Approximate values from a learned model for materials that may not exist (not calculations).

With ML-r2SCAN meta-GGA, we obtain for NbGaRa2O6 (R-3m) a hole mass of 2.88 m0.
With ML-r²SCAN+rVV10, we obtain for UCr2Rb2S6 (C2/m) a hole mass of 8.6 m0.